Estimates, from a fitted model

# ML-estimated volume per atom [Å³ per atom]; ML-estimated compression modulus [GPa]
VSiAg₂O₅: 12.09 100
LiCu₅: 12.13 110
LiPbBrS: 24.8 28
Tb3Ce4B4C3Br8: 22.0 46
Si(Mo₃S₄)₂: 17.96 90
Fe₄As₆Cu₃O₂₄: 12.16 71
PdAgCr2O8: 13.12 58
I₂CuCl₁.₅₄Br₂.₄₆ (I4/mmm, tetragonal): 32.6 12